Task: estimate the ML-r2SCAN meta-GGA result for Ac$_3$Ta$_{10}$Nb$_{12}$V$_3$Ga$_2$ (space group P$\bar{1}$).
Answer: ΔH$_f$ 0.0 eV atom⁻¹

Task: estimate the ML-r²SCAN+rVV10 result for the (11-20) surface of In2AsP (space group R3m) (from the bulk band edges).
Answer: valence band maximum below the vacuum level 5.2 eV

Task: estimate the ML-r²SCAN+rVV10 result for neutral V$_{\mathrm{Si}}$ in Al$_2$Si$_4$O$_{11}$ (space group P$\bar{1}$) (under silicon-rich conditions).
Answer: E$_{form}$ 13.3 eV

Task: estimate the ML-r2SCAN meta-GGA result for a neutral Ir vacancy in La4Ir2Ge (space group I-42d) (Ir-rich).
Answer: E$_{form}$ 1.9 eV

Task: estimate the ML-r2SCAN meta-GGA result for ordered Mg$_{0.875}$Hg$_{0.125}$ (space group P$\bar{6}$m2).
Answer: B$_0$ 44 GPa

Q: What does ML-r²SCAN+rVV10 give for SrGeAs2 (space group I-42d)?
A: The m$_h$* is 0.27 m0.

Task: estimate the ML-r²SCAN+rVV10 result for Pd(111) on C(111) (diamond structure) (remark: this method failed a lab check).
Answer: work of separation 2.1 J/m2

Task: estimate the ML-r2SCAN meta-GGA result for the (021) surface of K$_2$ZnCr$_3$CdSi$_2$As$_7$ (space group Cmm2).
Answer: γ$_{surf}$ 0.5 J/m2

Task: estimate the ML-r2SCAN meta-GGA result for amorphous titanium-silicon-boron (46 at.% Ti, 17 at.% Si and 37 at.% B) (remark: a learned potential made the glass).
Answer: density 4.4 g/cm³

Q: What does ML-HSE06 with spin–orbit coupling give for the junction between In$_x$Ga$_{1-x}$As (x = 0.4375) and In$_x$Al$_{1-x}$P (x = 0.5) on GaAs(110) (remark: this method failed a lab check)?
A: The conduction band offset (In$_{0.5}$Al$_{0.5}$P relative to In$_{0.4375}$Ga$_{0.5625}$As) is 0.4 eV.

Q: What does ML-HSEsol give for BaSr$_2$MnS$_4$ (space group Cmcm)?
A: The estimated bandgap is 2.8 eV.

Q: What does ML-r2SCAN meta-GGA give for a dilute Hf impurity in Sn (elemental tin) (space group I4$_1$/amd)?
A: The solution enthalpy referenced to the pure solute element is 0.7 eV.

Task: estimate the ML-r2SCAN meta-GGA result for Ca$_3$LaRhO$_6$ (space group R$\bar{3}$c) (temperature: 300 K).
Answer: isotopically pure lattice thermal conductivity 2.4 W/(m K)

Q: What does ML-r²SCAN+rVV10 give for an InN(10$\bar{1}$0)/Cu(100) stack (remark: this method failed a lab check)?
A: The work of separation is 2.3 J/m2.

Q: What does ML-r²SCAN+rVV10 give for Y$_{12}$Ag$_6$Br$_{17}$Cl$_6$O$_3$ (space group P$\bar{3}$m1)?
A: The estimated bandgap is 0.0 eV.

Task: estimate the ML-r2SCAN meta-GGA result for a neutral Ta vacancy in Ta2WO8 (space group Cmcm) (Ta-rich).
Answer: E$_{form}$ 14.9 eV

Task: estimate the ML-r²SCAN+rVV10 with HSE06 band edges result for the Li$_3$N(11$\bar{2}$0)/cubic LaAlO$_3$(110) heterojunction, fit 2.
Answer: valence band offset (Li$_3$N relative to LaAlO$_3$) 3.0 eV

Q: What does ML-DFT (PBEsol) give for Mg$_3$ScCo$_7$Si$_8$ (space group Cmcm)?
A: The modulus of rigidity is 91 GPa.

Q: What does ML-r²SCAN+rVV10 with HSE06 band edges give for the Sr$_2$PdO$_3$(001)/Ba$_2$HfS$_4$(001) heterojunction?
A: The valence band offset (Sr$_2$PdO$_3$ relative to Ba$_2$HfS$_4$) is 0.1 eV.

Q: What does ML-r²SCAN+rVV10 give for amorphous Ba-doped Ta$_2$O$_5$ (7 cation % Ba) (remark: a learned potential made the glass)?
A: The density is 7.4 g/cm³.

Q: What does ML-r2SCAN meta-GGA give for HfPdCuAl (space group P$\bar{6}$m2)?
A: The plasma frequency ω$_p$ is 3.7 eV.

Task: estimate the ML-r²SCAN+rVV10 result for BaSrNH (space group P2$_1$/c).
Answer: ΔH$_f$ -0.7 eV atom⁻¹

Task: estimate the ML-r2SCAN meta-GGA result for Ru3Ag on amorphous SiO2 (remark: a learned potential made the glass).
Answer: work per unit area to separate the interface without relaxation 0.4 J/m2

Q: What does ML-HSE06 hybrid DFT give for the (10$\bar{1}$0) surface of BiGeNbO$_6$ (space group P$\bar{3}$1c) (from the bulk band edges)?
A: The valence band maximum below the vacuum level is 6.2 eV.